ML estimates for real and hypothetical materials

[ML-r2SCAN+U+rVV10] Ba4Mn3O8Cl2 in I4/mmm: highest longitudinal phonon frequency at gamma = 642 cm-1
[ML-DFT (r2SCAN)] Ba2CdMo3O12 (barium cadmium molybdenum oxide) in P-1, No. 2: highest longitudinal phonon frequency at gamma = 944 cm-1
[ML-r2SCAN+rVV10] Ba3TeSe2 in Fdd2, No. 43: highest longitudinal phonon frequency at gamma = 161 cm-1
[ML-DFT (r2SCAN)] RbLiZnS2 (rubidium lithium zinc sulfide) in I-4m2, No. 119: highest longitudinal phonon frequency at gamma = 420 cm-1
[ML-DFT (r2SCAN)] SrBe2N2 (strontium beryllium nitride) in P-3m1, No. 164: highest longitudinal phonon frequency at gamma = 915 cm-1
[ML-r2SCAN+rVV10] CsCoYSe3 (cesium cobalt yttrium selenide) in Cmcm, No. 63: highest longitudinal phonon frequency at gamma = 256 cm-1
[ML-DFT (r2SCAN)] Gd5Ta3Se2O10 in Cmc21, No. 36: highest longitudinal phonon frequency at gamma = 717 cm-1
[ML-DFT (r2SCAN)] Ba4PdO6 (barium palladium oxide) in R-3c, No. 167: highest longitudinal phonon frequency at gamma = 514 cm-1
[ML-r2SCAN+rVV10] CaPbF4 in P4/mmm: highest longitudinal phonon frequency at gamma = 402 cm-1
[ML-DFT (r2SCAN)] Y2Ti2O5S2 in I4/mmm: highest longitudinal phonon frequency at gamma = 1001 cm-1
[ML-DFT (r2SCAN)] Ba3(BO3)2 in R-3c: highest longitudinal phonon frequency at gamma = 1287 cm-1
[ML-r2SCAN+U] Tb2Ni(SO4)2(TeO3)2 in P-1: highest longitudinal phonon frequency at gamma = 1227 cm-1